1. Ag2 Be1 Br4 (I-42m, No. 121): ML-HSE estimated Eg 3.57 eV
2. Li8Sb (I4/mmm): ML-r²SCAN plasma frequency ωp 4.06 eV
3. non-crystalline Ga18Ge15Te31Se36: ML-r2SCAN+rVV10 (remark: a learned potential made the glass) material density 4.95 g cm⁻³
4. Ag with Mg in solid solution (550 K): ML-r²SCAN Gibbs free energy of grain boundary segregation -0.14 eV
5. F7 Fr1 Hg2 (Cmmm, No. 65): ML-r2SCAN+rVV10 estimated Eg 0.00 eV
6. N2 Ti1 Y3 (C2/m, No. 12): ML-r²SCAN rigidity modulus 52 GPa
7. interface of KNb0.5Ta0.5O3 with PbZrO3 on a (001) Y0.5Bi0.5ScO3 substrate: an ML model of a dielectric-dependent hybrid+SOC (remark: this method failed a lab check) conduction-band offset (second layer minus the first layer) 0.93 eV
8. Cu2 La1 O2 Sb1 Se2 (P4mm, No. 99), vanadium-for-copper substitution: ML-HSE (remark: further charges may be stable) (0/+1) donor level above the valence band 0.87 eV
9. MgAg deposited on β-Ga2O3(100): ML-r2SCAN with HSE06 band edges (remark: this method failed a lab check) n-type SBH 0.09 eV
10. Si7Te (Fm-3m), (331) surface: ML-r²SCAN surface energy σ 0.85 J/m^2
11. ScB2 deposited on Si(001), with Bi segregation: ML-r²SCAN specific interfacial energy 1.57 J/m^2
12. Ag2 O7 U2 (P4/nmm, No. 129), (1 0 3) surface: ML-r²SCAN surface energy σ 0.64 J/m^2
13. Ag3 La15 Mg2 Zn4 (C2221, No. 20): ML-r²SCAN estimated Eg 0.00 eV
14. a-SiO2 covered by Mo3Ca: ML-r²SCAN (remark: a learned potential made the glass; this method failed a lab check) eWF 3.08 eV
15. non-crystalline Ge68Si3S29: ML-r2SCAN+rVV10 (remark: a learned potential made the glass) tensile modulus 62 GPa
16. Ir4 P4 Y3 (Pmmm, No. 47): ML-r²SCAN estimated Eg 0.00 eV